Machine-learning estimates, not calculations

Calculations on fcc Al(110) on a cubic SrTiO$_3$(110) substrate with estimated r²SCAN+rVV10 (remark: this method failed a lab check: work of separation) yield a work of separation of 1.6 J/m².
Calculations on cubic LaS(100) on an α-CdP$_2$(100) substrate with estimated r²SCAN+rVV10 (remark: this method failed a lab check: work of separation) yield a work of separation of 0.8 J/m².
With estimated r²SCAN+rVV10, we obtain for the berlinite-type GaPO$_4$(01$\bar{1}$2)–Cr(110) interface (remark: this method failed a lab check: a work of adhesion's change between two substrates) a work of separation of 1.8 J/m².
Calculations on Zn(0001) on TaN-ended Ta2N(10−11) (ε-Fe2N structure) with estimated r²SCAN+rVV10 (remark: this method has passed no lab check, and failed one on pairs that react) yield a work of separation of 2 J/m².